Machine-learning estimates for possibly hypothetical materials (not first-principles results).

1. Ag2 Ru1 Ti3 in P4/mmm, #123: ML-r²SCAN stiffness matrix element C66 42.7 GPa
2. Al9 Ge7 Re8 in P4mm, #99: ML-r²SCAN stiffness matrix element C66 162.6 GPa